# Predictions of a model fitted to DFT for materials that may not exist

When Y-Si-Sc-O glass (cation ratio Y:Si:Sc = 55:41:4) is calculated with ML-r2SCAN meta-GGA (remark: a learned potential made the glass), the formation energy per atom is -3.5 eV/atom.
When rhombohedral Ba₃(BiO₃)₂ (space group R3̄c, #167) is calculated with ML-r2SCAN meta-GGA, the bulk modulus B0 is 52 GPa.
We ran ML-r2SCAN meta-GGA on the (Pb_Ba + Ba_Pb) defect complex in rhombohedral BaPb₃ (space group R3̄m, #166) (charge: 0) and found that its swap energy ΔE_swap for two nearby atoms is 1.4 eV.
We ran ML-HSE06 hybrid DFT on Se on As's site in SiAs4Se8 (space group F-43m) (remark: further charges may be stable) and found that its transition level ε(0/−) measured from the VBM is 0.8 eV.